Estimated by a model fitted to DFT

a film of α-W (110) on BeTe (100) was studied in estimated r2SCAN+rVV10 (remark: this method failed a lab check: work of separation), where its work of separation W_sep equals 2.2 J/m².